These calculated values have been blurred a little, so none is exact

crystal & system & theory & transition level below conduction band (+1/0) [eV] \\
\hline
monoclinic HfO2 & nearest-neighbor pair of a missing oxygen atom and scandium in place of one hafnium atom & approximate HSE06 & 1.36 \\